A fitted model's guesses for possibly hypothetical materials (not first-principles results).

formula; symmetry; system; method; remark; result
Li3YHf6Al2F36; P-1; -; ML-r²SCAN; -; shear modulus 32.9 GPa
Fe2CoPt8; C2/m; (100) surface; ML-r²SCAN; -; work function 5.06 eV
Sc8Ge4Te12Se3S; R3m; -; ML-r²SCAN; -; energy of formation -1.13 eV per atom
Hf2TiS6; C2/m; for T = 300 K; ML-r2SCAN+rVV10; -; isotopically pure lattice thermal conductivity 4.3 W/(m K)
AlGe; Pnma; Ge–Al exchange defect, charge: 0; ML-r²SCAN; -; energy to exchange two nearby atoms 1.19 eV
Sr; Im-3m; isolated V solute atom; ML-r²SCAN; -; heat of solution from its element 1.51 eV
Tc2FeGe3; Cmmm; (041) surface; an ML model of the study of adsorption in HSE06 (starting from r2SCAN's structures); -; adsorption energy of H by HSE06 -0.73 eV
TiZn3 on GaN(000-1); -; -; ML-r²SCAN; -; interface energy 0.33 J/m²
TaPt3 on β-Ga2O3(001); -; -; ML-r2SCAN with HSE06 band edges; this method failed a lab check; electron barrier 0.49 eV
amorphous Ga17Ge10Te41Se32; -; -; ML-r2SCAN+rVV10; a learned potential made the glass; formation energy -0.21 eV/atom
Rb2PbTe4; Pnma; (100) surface; ML-r2SCAN+rVV10; -; surface energy 0.28 J/m²
interface of In0.0625Al0.9375As0.6875P0.3125 with ZnSe grown on InP(001); -; -; ML-HSE06 with spin–orbit coupling; this method failed a lab check; electron barrier from the first layer into the second -0.05 eV
Bi (0001)/SrHfO3 (001); -; -; ML-r2SCAN+rVV10 with HSE06 band edges; -; electron barrier 2.53 eV
C8H14Cl2Cu2N4S2; P2_1/c; -; ML-r2SCAN+rVV10; -; hole mass 16.0 m_e
ScNi2Ga on O-terminated diamond(110); -; -; ML-r2SCAN with HSE06 band edges; this method failed a lab check; electron barrier 3.83 eV
TiGe4O10; I-4; -; ML-r²SCAN; -; hole mass 8.0 m_e